Machine-learning estimates, not calculations

| crystal | method | remark | result |
|---|---|---|---|
| NaF(100) with a Hf2Si(101) overlayer | ML-r2SCAN+rVV10 | this method failed a lab check: work of separation | work of separation per unit area 0.86 J/m2 |
| I4/mmm In(101) on P6/mmm FeSn(0001) | ML-r2SCAN+rVV10 | - | work of separation per unit area 2.22 J/m2 |
| Fm-3m Au(110) on I-42m Cu2CdGeSe4(001) | ML-r2SCAN+rVV10 | this method failed a lab check: work of separation | work of separation per unit area 1.06 J/m2 |
| Sn(100) in contact with YB2(10−11) | ML-r2SCAN+rVV10 | this method has passed no lab check, and failed one on pairs that react | interface separation energy 1.93 J/m2 |
| AuBr(001) with a SrSnO3(010) overlayer | ML-r2SCAN+rVV10 | - | work of separation per unit area 0.37 J/m2 |
| Ru5Si3(010) with a LuRh2(100) overlayer | ML-r2SCAN+rVV10 | - | work of separation per unit area 4.44 J/m2 |
| HfO2(001) (Pbca) with a ZrB12(100) overlayer | ML-r2SCAN+rVV10 | this method failed a lab check: work of separation | work of separation per unit area 2.44 J/m2 |
| Ta4AlC3(0001) with a PtSb(10-11) overlayer | ML-r2SCAN+rVV10 | - | work of separation per unit area 3.58 J/m2 |
| C2/m NbTe2(20-1) on Fm-3m LaN(100) | ML-r2SCAN+rVV10 | this method failed a lab check: work of separation | work of separation per unit area 0.85 J/m2 |
| Fm-3m Pt(111) on I4/mcm Nb5Si3(110) | ML-r2SCAN+rVV10 | - | work of separation per unit area 5.35 J/m2 |
| VTc(110) with a LiPb(11-20) overlayer | ML-r2SCAN+rVV10 | - | work of separation per unit area 2.41 J/m2 |
| Fe(110) in contact with MoB(110) | ML-r2SCAN+rVV10 | this method has passed no lab check, and failed one on pairs that react | interface separation energy 4.38 J/m2 |
| TiC(100) with an YB2(11-20) overlayer | ML-r2SCAN+rVV10 | - | work of separation per unit area 2.3 J/m2 |
| LaInO3(001) with a Ba2SnO4(001) overlayer | ML-r2SCAN+rVV10 | - | work of separation per unit area 0.8 J/m2 |
| rhombohedral Al2O3(0001) with a BaMoO4(001) overlayer | ML-r2SCAN+rVV10 | - | work of separation per unit area 1.19 J/m2 |
| LiC(011) with a BaNiO3(10-10) overlayer | ML-r2SCAN+rVV10 | - | work of separation per unit area 0.6 J/m2 |
| InGaO3(0001) with a Ba2NF(01-12) overlayer | ML-r2SCAN+rVV10 | - | work of separation per unit area 1.09 J/m2 |
| CoGa(111) with an A15 W(111) overlayer | ML-r2SCAN+rVV10 | - | work of separation per unit area 6.46 J/m2 |
| ZnTe(111)B with a MoSe2(0001) overlayer | ML-r2SCAN+rVV10 | - | work of separation per unit area 0.22 J/m2 |
| K2S(111) with a GaS(0001) overlayer | ML-r2SCAN+rVV10 | - | work of separation per unit area 0.21 J/m2 |
| Cu2ZnGeSe4(101) with a LaCuOS(001) overlayer | ML-r2SCAN+rVV10 | - | work of separation per unit area 1.1 J/m2 |
| Im-3m V(111) on P63/mmc PtSn(10-10) | ML-r2SCAN+rVV10 | - | work of separation per unit area 3.33 J/m2 |
| P-6m2 WC(10-10) on Fm-3m PbF2(111) | ML-r2SCAN+rVV10 | this method failed a lab check: work of separation | work of separation per unit area 0.73 J/m2 |
| ScSi(010) with a Nb3Sn(110) overlayer | ML-r2SCAN+rVV10 | - | work of separation per unit area 2.84 J/m2 |